Estimated by a model fitted to DFT

Formula & Functional & Remark & Work of separation [J/m²] \\
\hline
cubic iron(II,III) oxide (100)/L21 Co2FeAl(110) interface & surrogate r2SCAN+rVV10 & - & 2.4 \\
cubic zinc aluminate (110)/cubic aluminum arsenide (110) interface & surrogate r2SCAN+rVV10 & - & 1.69 \\
I4/mcm Pt3Ge(211) on P4/mmm MnIr(112) & surrogate r2SCAN+rVV10 & - & 3.99 \\
magnesium(0001) on a cuprite-structured cuprous oxide (111) substrate & surrogate r2SCAN+rVV10 & this method failed a lab check: a work of adhesion's change between two substrates & 2.34 \\
CuZn(110) on a ζ-Fe2N-structured divanadium carbide (111) substrate & surrogate r2SCAN+rVV10 & this method has passed no lab check, and failed one on pairs that react & 3.07 \\
hexagonal Nb2AlC(0001)/half-Heusler TmNiSb(110) interface & surrogate r2SCAN+rVV10 & this method failed a lab check: work of separation & 3.28 \\
tetragonal MnPd(110)/orthorhombic Cu3Sn(100) interface & surrogate r2SCAN+rVV10 & - & 2.71 \\
trigonal nickel ditelluride (0001)/hexagonal zinc oxide (0001)B interface & surrogate r2SCAN+rVV10 & this method failed a lab check: work of separation & 0.69 \\
R-3m RbLuS2(10-14) on P3121 GaPO4(10-10) & surrogate r2SCAN+rVV10 & - & 0.81 \\
body-centered tetragonal indium(101)/orthorhombic nickel monosilicide (111) interface & surrogate r2SCAN+rVV10 & - & 2.32 \\
P63/mmc PtSb(10-10) on P6/mmm LaZn5(11-21) & surrogate r2SCAN+rVV10 & - & 1.75 \\
CrB-type tantalum monoboride (001)/rock-salt indium monotelluride (100) interface & surrogate r2SCAN+rVV10 & - & 2.01 \\
cubic NiMnSb(111)/hexagonal magnesium(0001) interface & surrogate r2SCAN+rVV10 & - & 1.99 \\
L12 HfIr3(100)/rutile iridium oxide (101) interface & surrogate r2SCAN+rVV10 & - & 4.48 \\
hexagonal Pm(0001)/fcc silver(110) interface & surrogate r2SCAN+rVV10 & - & 2.3 \\
fcc silver(111)/pyrochlore bismuth iridate (100) interface & surrogate r2SCAN+rVV10 & - & 1.05 \\